Task: estimate the ML-r2SCAN+rVV10 result for the (100) surface of MgCd4Se5 [I-4m2] (from the bulk band edges).
Answer: ionisation energy 6.10 eV

Task: estimate the ML-hybrid DFT (HSE06) result for HgCo(SCN)$_4$ [I$\bar{4}$].
Answer: ε$_{inf}$ 3.51

Task: estimate the ML-r2SCAN+rVV10 result for amorphous Si12Ga4Se73Te11 (remark: a learned potential made the glass).
Answer: mass density (ρ) 4.17 g/cm³

Q: What does ML-DFT (r2SCAN) give for the Mg-Ag compound Mg$_6$Ag$_5$ [Immm]?
A: The formation energy from the elements is -0.13 eV atom⁻¹.

Task: estimate the ML-r2SCAN+rVV10 result for a SrS (100)/MgGeN$_2$ (100) stack (remark: this method failed a lab check).
Answer: work of interfacial separation 0.87 J/m^2

Q: What does ML-DFT (r2SCAN) give for amorphous Ta$_{0.34}$W$_{0.28}$Ti$_{0.24}$Ba$_{0.14}$O$_{2.31}$ (remark: a learned potential made the glass)?
A: The static relative permittivity ε$_r$ is 16.3.

Q: What does ML-r2SCAN+rVV10 give for C$_7$H$_5$N$_3$O$_2$ [P$\bar{1}$]?
A: The predicted bandgap is 2.28 eV.

Q: What does ML-r2SCAN+rVV10 give for the strontium calcium selenide Sr$_2$CaSe$_3$ [P$\bar{3}$m1]?
A: The hole effective mass is 0.77 mₑ.

Task: estimate the ML-DFT (r2SCAN) result for the interface between Rh$_2$Sn and CdSe (0001).
Answer: interfacial energy 0.73 J/m^2

Q: What does an ML model of a dielectric-dependent hybrid + spin-orbit coupling give for the junction between KNbO$_3$ and AgSb$_{0.25}$Nb$_{0.75}$O$_3$, coherently strained to (001)-oriented KNbO$_3$ (remark: this method failed a lab check)?
A: The conduction-band offset (AgNb$_{0.75}$Sb$_{0.25}$O$_3$ minus KNbO$_3$) is 0.07 eV.

Task: estimate the ML-DFT (r2SCAN) result for the tin gallium germanide Sn$_6$GaGe [P$\bar{6}$m2].
Answer: shear modulus μ 21.2 GPa

Task: estimate the ML-r2SCAN+rVV10 with HSE06 band edges result for the PtTe/1L MoSSe (Se side down) contact (remark: this method failed a lab check).
Answer: electron injection barrier 1.17 eV

Q: What does ML-hybrid DFT (HSE06) give for Y$_{Zn}$ in zinc sulfide ZnS [P3m1] (remark: further charges may be stable)?
A: The (+/0) level relative to the valence band maximum is 3.35 eV.

Task: estimate the ML-DFT (r2SCAN) result for the actinium platinum antimonide AcPtSb [P6$_3$/mcm] (remark: without LO-TO splitting).
Answer: highest Γ-point phonon frequency 161 cm-1

Task: estimate the ML-DFT (r2SCAN) result for Zr3Si2 on 3C-SiC(001).
Answer: interfacial energy 1.97 J/m^2

Q: What does ML-HSE06 on a learned potential's paths give for migration of the O vacancy in K$_2$C$_2$O$_4$ [P2$_1$/c] (ion charge: -2, path: the easiest)?
A: The E$_{mig}$ is 0.61 eV.